{"formula": "L21 TiFe2Si", "xc": "ML-r2SCAN", "isotopically pure average lattice thermal conductivity at 300 K (r2SCAN, BTE) [W/(m K)]": 90}